Within ML-r²SCAN+U, CsCo(CO$_{3}$)$_{2}$ (R$\bar{3}$) (temperature: 300 K) is found to have a frequency below which heat is carried (90%) of 259 cm-1.
Within ML-r2SCAN, lithium thulium oxide (I4$_{1}$/amd) (temperature: 300 K) is found to have a frequency below which heat is carried (90%) of 234 cm-1.
LaRhS$_{3}$ (Pnma) (temperature: 300 K) was studied in ML-r2SCAN, where its frequency below which heat is carried (90%) equals 150 cm-1.
Rh$_{3}$AlCrS$_{7}$ (P1) (temperature: 300 K) was studied in ML-r2SCAN, where its frequency below which heat is carried (90%) equals 115 cm-1.
TiAg2Se3S11 (P3m1) (at 300 K) was studied in ML-r²SCAN+rVV10, where its frequency below which heat is carried (90%) equals 107 cm-1.
Within ML-r2SCAN, SrCu$_{2}$S$_{2}$ (Pnma) (temperature: 300 K) is found to have a frequency below which heat is carried (90%) of 110 cm-1.
LiBi₂RuCl₆ (R3, rhombohedral) (at 300 K) was studied in ML-r2SCAN, where its frequency below which heat is carried (90%) equals 58.6 cm-1.
Within ML-r2SCAN, RBBF (R32) (temperature: 300 K) is found to have a frequency below which heat is carried (90%) of 559 cm-1.
Within ML-r2SCAN, BiTaO4 (Pbcn) (at 300 K) is found to have a frequency below which heat is carried (90%) of 370 cm-1.
Within ML-r2SCAN, delta-potassium hexafluoroaluminate (temperature: 300 K) is found to have a frequency below which heat is carried (90%) of 233 cm-1.
phosphorus trioxide (P2$_{1}$/c) (temperature: 300 K) was studied in ML-r²SCAN+rVV10, where its frequency below which heat is carried (90%) equals 309 cm-1.
Within ML-r²SCAN+U, MgFeAl4O8 (Cm) (at 300 K) is found to have a frequency below which heat is carried (90%) of 270 cm-1.
AlGeSe$_{3}$ (P$\bar{3}$1m) (temperature: 300 K) was studied in ML-r2SCAN, where its frequency below which heat is carried (90%) equals 95 cm-1.
Within ML-r²SCAN+rVV10, ErTeMo$_{2}$S$_{5}$ (C2) (temperature: 300 K) is found to have a frequency below which heat is carried (90%) of 107 cm-1.
Within ML-r²SCAN+U, MgNiP$_{4}$O$_{12}$ (Imm2) (temperature: 300 K) is found to have a frequency below which heat is carried (90%) of 235 cm-1.
Within ML-r²SCAN+U, MnH₂V₂O₇ (C2/c, monoclinic) (at 300 K) is found to have a frequency below which heat is carried (90%) of 211 cm-1.
Within ML-r²SCAN+rVV10, Cs$_{2}$KPrTe$_{2}$Br$_{2}$ (P$\bar{1}$) (temperature: 300 K) is found to have a frequency below which heat is carried (90%) of 75 cm-1.
Within ML-r²SCAN+rVV10, Ag$_{2}$InScSe$_{4}$ (I$\bar{4}$) (temperature: 300 K) is found to have a frequency below which heat is carried (90%) of 95 cm-1.
Within ML-r²SCAN+rVV10, AsWSe$_{2}$S$_{2}$ (P$\bar{6}$m2) (temperature: 300 K) is found to have a frequency below which heat is carried (90%) of 108 cm-1.
BaMn2(P2O7)2 (P-1) (at 300 K) was studied in ML-r²SCAN+U, where its frequency below which heat is carried (90%) equals 289 cm-1.
Within ML-r2SCAN, TbI$_{2}$F (C2/c) (temperature: 300 K) is found to have a frequency below which heat is carried (90%) of 169 cm-1.
Within ML-r²SCAN+rVV10, ordered Sr$_{4}$PaSe$_{0.5}$S$_{5.5}$ (P31c) (temperature: 300 K) is found to have a frequency below which heat is carried (90%) of 102 cm-1.
BaLaAgTe$_{2}$S (Cmcm) (temperature: 300 K) was studied in ML-r²SCAN+rVV10, where its frequency below which heat is carried (90%) equals 85 cm-1.
Ba$_{2}$As$_{2}$S$_{3}$ (C2/m) (temperature: 300 K) was studied in ML-r2SCAN, where its frequency below which heat is carried (90%) equals 90 cm-1.
ordered CrSbTe$_{0.5}$Se$_{0.5}$S$_{3}$ (P$\bar{1}$) (temperature: 300 K) was studied in ML-r²SCAN+rVV10, where its frequency below which heat is carried (90%) equals 123 cm-1.
TbCu₃Mg₄Se₁₂ (Im-3, cubic) (at 300 K) was studied in ML-r²SCAN+U, where its frequency below which heat is carried (90%) equals 122 cm-1.
Within ML-r²SCAN+U, SrMg$_{13}$Mn$_{17}$O$_{46}$ (R$\bar{3}$) (temperature: 300 K) is found to have a frequency below which heat is carried (90%) of 218 cm-1.
Within ML-r²SCAN+U+rVV10, Fe$_{2}$Ni$_{3}$Ir$_{2}$Cl$_{16}$ (P$\bar{1}$) (temperature: 300 K) is found to have a frequency below which heat is carried (90%) of 76 cm-1.
TiNbO$_{3}$N (Amm2) (temperature: 300 K) was studied in ML-r²SCAN+U, where its frequency below which heat is carried (90%) equals 272 cm-1.
Na4As2S6 (C2/m) (at 300 K) was studied in ML-r2SCAN, where its frequency below which heat is carried (90%) equals 121 cm-1.
Ca2Mg4In6Te12S3 (Pcca) (at 300 K) was studied in ML-r²SCAN+rVV10, where its frequency below which heat is carried (90%) equals 79 cm-1.
Within ML-r2SCAN, BaNd$_{2}$MgO$_{5}$ (I4/mcm) (temperature: 300 K) is found to have a frequency below which heat is carried (90%) of 274 cm-1.